Machine-learning estimates, not calculations

When the Be_i-O_i pair in monoclinic HfO2 is calculated with estimated HSE06, the neutral binding energy is 5.38 eV.
We ran estimated HSE06 on Ga on Al's site next to Li on Al's site in α-Al2O3 (R-3c) and found that its binding energy (attraction positive) for Ga_Al(0) + Li_Al(0) → Ga_Al–Li_Al(0) is 0.09 eV.
When platinum substituting for carbon paired with tin in place of one carbon atom in diamond is calculated with estimated HSE06, the energy released by the reaction Pt_C(+1) + Sn_C(0) → Pt_C–Sn_C(+1) is 1.04 eV.
We ran surrogate HSE06 on an extra Ga atom between lattice sites with one Y atom in place of a host Ga atom as its nearest neighbour in wurtzite GaN and found that its energy released by the reaction Y_Ga(0) + Ga_i(+1) → Y_Ga–Ga_i(+1) is 0.36 eV.
When Bi occupying one Si site paired with one Ag atom in place of a host Si atom at nearest-neighbour distance in 4H-SiC is calculated with ML-estimated HSE06, the binding energy (positive if they attract) (Ag_Si(-2) + Bi_Si(+1) → Ag_Si–Bi_Si(-1)) is 0.93 eV.
We ran ML-HSE06 on the Ga_Ge-H_Ge complex in diamond-cubic Ge (Fd-3m) and found that its E_B (neutral) is -0.79 eV.
We ran estimated HSE06 on a nearest-neighbor pair of an As atom occupying a Si site and an Ag_Si substitution in c-Si and found that its defect-pair binding energy for Ag_Si(-2) + As_Si(+1) → Ag_Si–As_Si(-1) is 1.35 eV.
We ran estimated HSE06 on N on F's site next to interstitial Na in fluorite CaF2 and found that its complex binding energy for total charge -1 is 1.62 eV.
We ran ML-HSE06 on Na on Ga's site next to interstitial Ga in monoclinic Ga2O3 and found that its energy gain upon Na_Ga(-2) + Ga_i(+3) → Na_Ga–Ga_i(+1) is 3.43 eV.
We ran surrogate HSE06 on barium at a zirconium site paired with a phosphorus atom occupying an oxygen site in monoclinic ZrO2 and found that its reaction energy gain for Ba_Zr(-2) + P_O(-1) → Ba_Zr–P_O(-3) is -0.21 eV.
When the first-neighbour pair formed by one Cl atom in place of a host As atom and a single Ga vacancy in zinc-blende GaAs (F-43m) is calculated with ML-predicted HSE06, the binding energy with pair and constituents neutral is 3.54 eV.
When the Sc_W substitutional defect as a nearest neighbour of O at a site normally held by Se in bulk 2H-WSe2 is calculated with estimated HSE06, the association energy for O_Se(0) + Sc_W(0) → O_Se–Sc_W(0) is 0.74 eV.
When one Sn atom in place of a host Al atom with a vacancy on the Al sublattice as its nearest neighbour in wurtzite AlN is calculated with surrogate HSE06, the binding energy of the 0 complex is 1.05 eV.
We ran estimated HSE06 on a missing gallium atom beside selenium in place of one phosphorus atom in 3C-GaP and found that its binding energy of the -1 complex is 1.42 eV.
When Br on the O sublattice immediately neighbouring the Sc_Hf substitutional defect in HfZrO4 (Pc) (an ordered alloy) is calculated with ML-predicted HSE06, the charge-conserving binding energy for Br_O(-1) + Sc_Hf(-1) → Br_O–Sc_Hf(-2) is 0.25 eV.
When an extra, interstitial C atom next to a Cu interstitial in cubic GaSb is calculated with ML-estimated HSE06, the binding energy associated with C_i(-2) + Cu_i(+1) → C_i–Cu_i(-1) is 1.04 eV.
When interstitial K paired with an interstitial Na atom at nearest-neighbour distance in zinc-blende InP (F-43m) is calculated with ML-estimated HSE06, the stabilization energy of the pair in K_i(+1) + Na_i(+1) → K_i–Na_i(+2) is -0.27 eV.
We ran ML-HSE06 on a nearest-neighbor pair of an oxygen atom at an interstitial site and beryllium replacing a molybdenum atom in 2H-MoS2 and found that its energy lowering upon pairing, Be_Mo(-2) + O_i(0) → Be_Mo–O_i(-2) is 0.43 eV.
When a C atom occupying a S site next to Zn replacing a W atom in bulk 2H-WS2 is calculated with surrogate HSE06, the complex binding energy for total charge -2 is 0.25 eV.
When a complex of the K_i defect and substitutional Ga on the O site at nearest-neighbour separation in wurtzite ZnO (P63mc) is calculated with surrogate HSE06, the Fermi-level-dependent binding energy at the valence band's top is -0.99 eV.